Estimated by a model fitted to DFT

ML-estimated r2SCAN+rVV10 gives Fm-3m CaF2(111) on Fm-3m PbTe(100) an ideal work of separation (W_sep) of 0.28 J/m².